Rough figures, taken from calculations and perturbed at random

1. YF3 in Pnma, S migration by the interstitial mechanism, orthorhombic, charge +2: approximate HSE06 diffusion barrier (along [0 1 0]) 0.79 eV
2. GeO2 in P3121, Hf on interstitial sites with charge +2, α-quartz: approximate HSE06 (remark: The program warned of excitonic_instability at the lowest form or on the highest hop, so an electronic state may not be the lowest; At the highest saddle the closed shell isn't the lowest electronic state) diffusion barrier (along [0 0 1]) 2.55 eV
3. LiTaO3, interstitial Ag atoms, q = +1, rhombohedral: approximate r2SCAN long-range migration barrier (in all three dimensions) 2.18 eV
4. ZnTe in F-43m, interstitial Zr diffusion, zinc-blende, charge +1, unpaired electrons: 3: approximate r2SCAN (remark: The search reached its limit of time before it had tried every likely hop, so a lower path is likelier than usual; If the spin changes on the way, to 1 unpaired electrons, the barrier in r2SCAN could be as low as 1.38 eV) rate-limiting migration barrier (in all three dimensions) 1.57 eV
5. Ta in Im-3m, vacancy-assisted Ru on Ta sites (with V_Ta), bcc: approximate r2SCAN migration barrier (in all three dimensions) 2.54 eV
6. 3C-SiC, Bi on Si moving with a neighbouring V_Si with charge 0, unpaired electrons: 1: approximate r2SCAN (remark: The lowest form's or the saddle's largest moves, in the smaller cell and then in HSE06, add up to over 0.8 Å, so HSE06's value is less sure) energy barrier for diffusion (excluding formation) (in all three dimensions) 5.14 eV
7. AlAs, Mn_i [+2], zinc-blende, unpaired electrons: 5: approximate r2SCAN migration barrier (in all three dimensions) 0.49 eV
8. Al2O3, mobile interstitial Pt in the +2 charge state, θ-phase: approximate r2SCAN hopping barrier for long-range diffusion (along [0 1 0]) 1.28 eV
9. zinc-blende GaP, W_i [0]: approximate r2SCAN (remark: If the spin changes on the way, to 2 unpaired electrons, the barrier in r2SCAN in the smaller cell could be as low as 2.00 eV; If the spin changes on the way, to 4 unpaired electrons, the barrier in r2SCAN could be as low as 1.76 eV; If the spin changes on the way, to 4 unpaired electrons, the barrier in HSE06 could be as low as 1.84 eV) hopping barrier for long-range diffusion (in all three dimensions) 2.03 eV
10. zinc-blende BAs, S on interstitial sites with charge 0: approximate r2SCAN kinetic barrier to long-range diffusion (in all three dimensions) 1.04 eV
11. SiO2 in P3221, fluorine hopping via vacancies, α-quartz, on O's site, paired with a vacancy of O, charge +1: approximate r2SCAN (remark: r2SCAN's barrier changed by +0.31 eV from the smaller supercell to the larger, so it may not be converged in the cell's size; The r2SCAN search in 72 sites also met a path whose top is at only about 4.1 eV; At the highest saddle the closed shell isn't the lowest electronic state) kinetic barrier to long-range diffusion (in all three dimensions) 4.76 eV
12. La2O3, Cr atom at an interstitial site, q = +3, hexagonal, unpaired electrons: 3: approximate HSE06 (remark: The lowest form's or the saddle's largest moves, in the smaller cell and then in HSE06, add up to over 0.8 Å, so HSE06's value is less sure) kinetic barrier to long-range diffusion (within the (0 0 1) plane) 1.24 eV